Approximate values from a learned model for materials that may not exist (not simulated directly).

With ML-r2SCAN+rVV10 on a learned potential's paths, we obtain for arsenic hopping between interstitial positions in tetragonal ZnGa₂SnAs₄ (I4̄2m, #121) (path: the easiest) a migration barrier of 0.56 eV.
Calculations on magnesium hopping between interstitial positions in cubic MgPdBi (F4̄3m, #216) (path: the easiest) with ML-HSE06 on a learned potential's paths yield a migration barrier of 0.77 eV.
Calculations on calcium vacancy migration in tetragonal Ca₅InGe₂ (I4/mcm, #140) (path: the easiest) with ML-r2SCAN on a learned potential's paths yield a migration barrier of 0.54 eV.
With ML-r2SCAN on a learned potential's paths, we obtain for N migration by the vacancy mechanism in HfTiZnN (Cmcm) (path: the easiest) a migration barrier of 2.97 eV.
Calculations on barium vacancy migration in tetragonal Ba₃Sc₂O₅Se (P4/mmm, #123) (ion charge: 2, path: the easiest) with ML-HSE06 on a learned potential's paths yield a migration barrier of 2.00 eV.
Calculations on barium hopping between interstitial positions in monoclinic Ba₂SrGeO (P2₁, #4) (ion charge: 2, path: the easiest) with ML-HSE06 on a learned potential's paths yield a migration barrier of 0.21 eV.
With ML-HSE06 on a learned potential's paths, we obtain for sulfur hopping between interstitial positions in monoclinic Rb₂Li₂HfS₄ (C2/m, #12) (path: the easiest) a migration barrier of 0.53 eV.
Calculations on lanthanum vacancy migration in orthorhombic lanthanum lutetium oxide (LaLuO₃) (Pnma, #62) (ion charge: 3, path: the easiest) with ML-HSE06 on a learned potential's paths yield a migration barrier of 3.23 eV.
Calculations on Mg migration by the interstitial mechanism in CaMg2Ti3N6 (Cm) (charge: 3, path: the easiest) with ML-r2SCAN on a learned potential's paths yield a migration barrier of 0.62 eV.
Calculations on zinc hopping between interstitial positions in orthorhombic ZnLu₂O₄ (Imma, #74) (ion charge: 2, path: the easiest) with ML-r2SCAN on a learned potential's paths yield a migration barrier of 0.32 eV.
With ML-HSE06 on a learned potential's paths, we obtain for aluminum vacancy migration in tetragonal ordered Ga₀.₆₂₅Al₀.₃₇₅As (P4̄, #81) (ion charge: 2, path: the easiest) a migration barrier of 2.05 eV.
With ML-HSE06 on a learned potential's paths, we obtain for Ca migration by the interstitial mechanism in Ca4MgAlInO8 (Pmc21) (charge: 2, path: the easiest) a migration barrier of 0.62 eV.
Calculations on boron vacancy migration in triclinic AlHfO₂(BO₃) (P1̄, #2) (ion charge: 2, path: the easiest) with ML-r2SCAN on a learned potential's paths yield a migration barrier of 2.63 eV.
With ML-r2SCAN on a learned potential's paths, we obtain for carbon vacancy migration in rhombohedral carbon (C) (R3̄m, #166) (path: the easiest) a migration barrier of 1.26 eV.
With ML-r2SCAN+rVV10 on a learned potential's paths, we obtain for sulfur hopping between interstitial positions in orthorhombic Mg₂CdTeS₂ (Cmc2₁, #36) (path: the easiest) a migration barrier of 0.57 eV.
With ML-r2SCAN on a learned potential's paths, we obtain for oxygen vacancy migration in monoclinic protactinium pentoxide (Pa₂O₅) (C2/c, #15) (ion charge: 2, path: the easiest) a migration barrier of 0.71 eV.
With ML-r2SCAN on a learned potential's paths, we obtain for Nb migration by the vacancy mechanism in Ta3NbW (C2/m) (path: the easiest) a migration barrier of 1.45 eV.
Calculations on barium vacancy migration in trigonal Ba₅Ta₄O₁₅ (P3̄m1, #164) (ion charge: 2, path: the easiest) with ML-HSE06 on a learned potential's paths yield a migration barrier of 1.03 eV.
Calculations on Mg migration by the interstitial mechanism in MgSe (F-43m) (charge: 2, path: the easiest) with ML-HSE06 on a learned potential's paths yield a migration barrier of 0.90 eV.
With ML-r2SCAN on a learned potential's paths, we obtain for Ba migration by the vacancy mechanism in BaSi4O9 (P-6c2) (charge: 2, path: the easiest) a migration barrier of 2.04 eV.
With ML-r2SCAN on a learned potential's paths, we obtain for Mn migration by the vacancy mechanism in Mn2NiGe (Imm2) (path: the easiest) a migration barrier of 0.76 eV.
Calculations on rubidium vacancy migration in rhombohedral Rb₂OsO₂Cl₄ (R3m, #160) (ion charge: 2, path: the easiest) with ML-r2SCAN on a learned potential's paths yield a migration barrier of 0.54 eV.
With ML-r2SCAN on a learned potential's paths, we obtain for boron vacancy migration in orthorhombic Fe₆BC (Pmc2₁, #26) (path: the easiest) a migration barrier of 1.66 eV.
Calculations on scandium hopping between interstitial positions in tetragonal Sc₈Sn₅Sb (I4̄, #82) (path: the easiest) with ML-r2SCAN on a learned potential's paths yield a migration barrier of 0.77 eV.